According to ML-r2SCAN meta-GGA, RaTiP2O8 [C2/c] has a birefringence of 0.071.

At the ML-HSE06 hybrid DFT level, Rb2LiRhF6 [Fm-3m] shows a birefringence of 0.003.

At the ML-r2SCAN meta-GGA level, CsTi3O19P5 [Cm] shows a birefringence of 0.067.

According to ML-HSE06 hybrid DFT, Rb2KPu3O12 [P-6m2] has a birefringence of 0.405.

At the ML-r²SCAN and r²SCAN+rVV10 level, SnAl9Te9I5 [P2/m] shows a birefringence of 0.205.

According to ML-r²SCAN, of the electrons alone, at long wavelengths, Al2Ge2O7 [C2/c] has a birefringence of 0.026.

According to ML-HSE06 hybrid DFT, InVRbBr4Cl2 [P21/c] has a birefringence of 0.099.

According to ML-r²SCAN+U and HSE06, TaFeAcSrO6 [P21] has a birefringence of 0.038.

According to ML-HSE06 hybrid DFT, Ti2CuSeO6 [Pmc21] has a birefringence of 0.240.

At the ML-HSE06 hybrid DFT level, K2Ge2O5 [P21/c] shows a birefringence of 0.030.

According to ML-HSE06 hybrid DFT, Al2GeO4 [Ama2] has a birefringence of 0.090.

According to ML-HSE06 hybrid DFT, Zn2YOF5 [P-1] has a birefringence of 0.046.

At the ML-HSE06 hybrid DFT level, Sr2OF2 [P42/nmc] shows a birefringence of 0.019.

According to ML-HSE06 hybrid DFT, CaB2C2 [I4/mcm] has a birefringence of 0.878.

According to ML-r²SCAN, of the electrons alone, at long wavelengths, BaNa2GeO4 [Cm] has a birefringence of 0.026.

According to ML-r²SCAN, of the electrons alone, at long wavelengths, YBaRbSi3O9 [P21] has a birefringence of 0.018.

According to ML-HSE06 hybrid DFT, VCaO3 [P21/m] has a birefringence of 0.187.

At the ML-HSE06, of the electrons alone, at long wavelengths level, Fe2ScBiO6 [P21/m] shows a birefringence of 0.095.

According to ML-r2SCAN meta-GGA, Cu4HfSe4 [I-42m] has a birefringence of 0.014.

At the ML-r²SCAN and r²SCAN+rVV10 level, Ge2Bi2Sb2O9 [C2/c] shows a birefringence of 0.124.

According to ML-HSE06 hybrid DFT, MoOF4 [I4] has a birefringence of 0.092.

At the ML-r2SCAN meta-GGA level, GaBi2SbO7 [Imma] shows a birefringence of 0.058.

At the ML-HSE06 hybrid DFT level, MnBiLi3O6 [Pm] shows a birefringence of 0.361.

According to ML-r²SCAN and r²SCAN+rVV10, Ag8In3Y5Te2Se14 [Cm] has a birefringence of 0.112.